Surrogate-model predictions

P4/mmm CuAu(110) on I4/mmm Ba2SnO4(001)
functional: ML-predicted r2SCAN+rVV10
remark: this method failed a lab check: work of separation
work of separation: 0.8 J/m²